# Estimates from a network trained on simulations for materials that may not exist

Crystal  Symmetry  Functional  E_form [eV atom⁻¹]
Mg2FeIn3S8  R-3m, rhombohedral  ML-r2SCAN meta-GGA  -0.96